Q: What does ML-r2SCAN with HSE06's shift give for amorphous La81Ta19 oxide (remark: a learned potential made the glass; this method failed a lab check)?
A: The predicted Tauc gap is 5.03 eV.

Task: estimate the ML-r2SCAN with HSE06's shift result for amorphous Si50Sr43Al7 oxide (remark: a learned potential made the glass; this method failed a lab check).
Answer: predicted Tauc gap 6.01 eV

Q: What does ML-r2SCAN with HSE06's shift give for amorphous Si71P20Mg9 oxide (remark: a learned potential made the glass; this method failed a lab check)?
A: The predicted Tauc gap is 7.45 eV.

Q: What does ML-r2SCAN with HSE06's shift give for amorphous B–Si–Al–O–N (26.5 at.% B, 9.3 at.% Si, 6.3 at.% Al, 38.2 at.% O and 19.7 at.% N) (remark: a learned potential made the glass; this method failed a lab check)?
A: The predicted Tauc gap is 5.31 eV.

Task: estimate the ML-r2SCAN with HSE06's shift result for amorphous InSbS (atomic ratio In:Sb:S = 18:13:69) (remark: a learned potential made the glass; this method failed a lab check).
Answer: predicted Tauc gap 1.82 eV

Task: estimate the ML-r2SCAN with HSE06's shift result for amorphous La–B–Si–Al–O–N (11.7 at.% La, 10.5 at.% B, 9 at.% Si, 7.8 at.% Al, 56.7 at.% O and 4.3 at.% N) (remark: a learned potential made the glass; this method failed a lab check).
Answer: predicted Tauc gap 5.73 eV

Task: estimate the ML-r2SCAN with HSE06's shift result for amorphous Ge–Zr–Si–B–O (12.3 at.% Ge, 10.6 at.% Zr, 6.2 at.% Si, 5.1 at.% B and 65.8 at.% O) (remark: a learned potential made the glass; this method failed a lab check).
Answer: predicted Tauc gap 5.51 eV

Q: What does ML-r2SCAN with HSE06's shift give for amorphous Al–Si–O (18.6 at.% Al, 17.9 at.% Si and 63.6 at.% O) (remark: a learned potential made the glass; this method failed a lab check)?
A: The predicted Tauc gap is 6.26 eV.

Q: What does ML-r2SCAN with HSE06's shift give for amorphous Mg19Sb54Te27 (remark: a learned potential made the glass; this method failed a lab check)?
A: The predicted Tauc gap is 0.63 eV.

Task: estimate the ML-r2SCAN with HSE06's shift result for amorphous Sb87Al13 oxide (remark: a learned potential made the glass; this method failed a lab check).
Answer: predicted Tauc gap 2.99 eV

Q: What does ML-r2SCAN with HSE06's shift give for amorphous La–Ta–Al–O (19.5 at.% La, 12.9 at.% Ta, 2.4 at.% Al and 65.2 at.% O) (remark: a learned potential made the glass; this method failed a lab check)?
A: The predicted Tauc gap is 5.17 eV.

Task: estimate the ML-r2SCAN with HSE06's shift result for amorphous Y–Te–O (28.6 at.% Y, 9.5 at.% Te and 61.9 at.% O) (remark: a learned potential made the glass; this method failed a lab check).
Answer: predicted Tauc gap 4.00 eV

Q: What does ML-r2SCAN with HSE06's shift give for amorphous InTeSe (atomic ratio In:Te:Se = 31:59:10) (remark: a learned potential made the glass; this method failed a lab check)?
A: The predicted Tauc gap is 0.87 eV.

Q: What does ML-r2SCAN with HSE06's shift give for amorphous AgSbTeSe (atomic ratio Ag:Sb:Te:Se = 3:13:12:72) (remark: a learned potential made the glass; this method failed a lab check)?
A: The predicted Tauc gap is 0.94 eV.

Task: estimate the ML-r2SCAN with HSE06's shift result for amorphous Al–B–O–N (34.7 at.% Al, 9.8 at.% B, 33.3 at.% O and 22.2 at.% N) (remark: a learned potential made the glass; this method failed a lab check).
Answer: predicted Tauc gap 4.83 eV

Q: What does ML-r2SCAN with HSE06's shift give for amorphous Si–Ca–Zr–O–N (22.4 at.% Si, 15.4 at.% Ca, 6.2 at.% Zr, 23 at.% O and 33.1 at.% N) (remark: a learned potential made the glass; this method failed a lab check)?
A: The predicted Tauc gap is 3.74 eV.

Task: estimate the ML-r2SCAN with HSE06's shift result for amorphous Si62Al30B8 oxide (remark: a learned potential made the glass; this method failed a lab check).
Answer: predicted Tauc gap 6.76 eV

Q: What does ML-r2SCAN with HSE06's shift give for amorphous Ta–Zr–Mg–O (22.8 at.% Ta, 4.9 at.% Zr, 2.7 at.% Mg and 69.6 at.% O) (remark: a learned potential made the glass; this method failed a lab check)?
A: The predicted Tauc gap is 4.72 eV.

Task: estimate the ML-r2SCAN with HSE06's shift result for amorphous Si–Al–Y–O–N (29 at.% Si, 9.5 at.% Al, 1.2 at.% Y, 32.5 at.% O and 27.7 at.% N) (remark: a learned potential made the glass; this method failed a lab check).
Answer: predicted Tauc gap 5.11 eV

Task: estimate the ML-r2SCAN with HSE06's shift result for amorphous Al–Si–Hf–O–N (19 at.% Al, 12.3 at.% Si, 6 at.% Hf, 57.6 at.% O and 5 at.% N) (remark: a learned potential made the glass; this method failed a lab check).
Answer: predicted Tauc gap 5.48 eV

Task: estimate the ML-r2SCAN with HSE06's shift result for amorphous Hf–La–O–N (29.2 at.% Hf, 10.3 at.% La, 33.9 at.% O and 26.6 at.% N) (remark: a learned potential made the glass; this method failed a lab check).
Answer: predicted Tauc gap 3.30 eV

Q: What does ML-r2SCAN with HSE06's shift give for amorphous Zr–Ca–O (29.8 at.% Zr, 5.3 at.% Ca and 64.9 at.% O) (remark: a learned potential made the glass; this method failed a lab check)?
A: The predicted Tauc gap is 5.17 eV.

Task: estimate the ML-r2SCAN with HSE06's shift result for amorphous B60Mg40 oxide (remark: a learned potential made the glass; this method failed a lab check).
Answer: predicted Tauc gap 6.66 eV

Q: What does ML-r2SCAN with HSE06's shift give for amorphous Ge–Ca–O (31.5 at.% Ge, 2.7 at.% Ca and 65.8 at.% O) (remark: a learned potential made the glass; this method failed a lab check)?
A: The predicted Tauc gap is 4.59 eV.

Task: estimate the ML-r2SCAN with HSE06's shift result for amorphous Ti25As32Te43 (remark: a learned potential made the glass; this method failed a lab check).
Answer: predicted Tauc gap 1.09 eV

Task: estimate the ML-r2SCAN with HSE06's shift result for amorphous Al–Sn–Hf–O (17.4 at.% Al, 11.2 at.% Sn, 7.6 at.% Hf and 63.8 at.% O) (remark: a learned potential made the glass; this method failed a lab check).
Answer: predicted Tauc gap 3.98 eV

Q: What does ML-r2SCAN with HSE06's shift give for amorphous Si–Al–B–O (16.8 at.% Si, 15.4 at.% Al, 4.4 at.% B and 63.4 at.% O) (remark: a learned potential made the glass; this method failed a lab check)?
A: The predicted Tauc gap is 6.53 eV.

Q: What does ML-r2SCAN with HSE06's shift give for amorphous Si–B–O–N (34.8 at.% Si, 3 at.% B, 37.9 at.% O and 24.2 at.% N) (remark: a learned potential made the glass; this method failed a lab check)?
A: The predicted Tauc gap is 5.26 eV.

Q: What does ML-r2SCAN with HSE06's shift give for amorphous Y–Zr–Hf–Si–O (22.6 at.% Y, 5.9 at.% Zr, 5.6 at.% Hf, 3 at.% Si and 62.9 at.% O) (remark: a learned potential made the glass; this method failed a lab check)?
A: The predicted Tauc gap is 5.43 eV.

Q: What does ML-r2SCAN with HSE06's shift give for amorphous Si79Al12B9 oxynitride with 36% N (remark: a learned potential made the glass; this method failed a lab check)?
A: The predicted Tauc gap is 5.44 eV.

Q: What does ML-r2SCAN with HSE06's shift give for amorphous Te–Ti–O (19 at.% Te, 14.3 at.% Ti and 66.7 at.% O) (remark: a learned potential made the glass; this method failed a lab check)?
A: The predicted Tauc gap is 3.59 eV.

Task: estimate the ML-r2SCAN with HSE06's shift result for amorphous Y–Hf–Zr–Si–O (13.1 at.% Y, 11.4 at.% Hf, 9.2 at.% Zr, 1.8 at.% Si and 64.5 at.% O) (remark: a learned potential made the glass; this method failed a lab check).
Answer: predicted Tauc gap 5.37 eV